Machine-learned estimates follow: all values approximate what the named method would give, and none is a calculation or measurement. Some random noise has been added.

For Au(001) on B-ended NbB2(0001) (aluminium diboride type) with 1/3 ML of sulfur trapped beneath the film (remark: not checked against measurements), the ML-r2SCAN work of separation (relaxed separated slabs minus the joined interface, per unit area, with the impurity on its preferred side) is 0.61 J m-2.
Within ML-HSE06, the binding energy (positive if they attract) (between neutral defects) for Ba on Si's site next to C on Si's site in diamond cubic Si (Fd-3m) comes to 1.43 eV.
What does ML-r2SCAN give for the best-site segregation energy (interface minus semiconductor interior) of the Ti_i defect at the interface of NiAl on Si(110) (remark: an idealized interface)? -1.5 eV.
Density functional theory with ML-r2SCAN puts the best-site segregation energy for the Zn_i defect at the interface between BaGe6 (relaxed from COD 4341768) and Si(110) (remark: an idealized interface) at -2.52 eV.
Modelling TiN(001) bonded to Pd2Si(11-21) (Fe2P type) with chlorine impurities at 7.5e14 cm⁻² in between (remark: this method has passed no lab check, and failed one on pairs that react) with ML-r2SCAN+rVV10, one finds that the relaxed work of separation (cost per unit area of detaching the film, with the impurity on the more favourable face) is 0.8 J m-2.
Method: ML-HSE06; property: association energy (positive means attraction) for neutral pair from neutral constituents; structure: a vacancy of O next to interstitial Mo in wurtzite BeO (P63mc); value: 3.0 eV.
Modelling the SrSi/SiGe(110) heterointerface hosting substitutional beryllium on the Si site (remark: an idealized interface) with ML-r2SCAN, one finds that the dopant segregation energy is -1.6 eV.
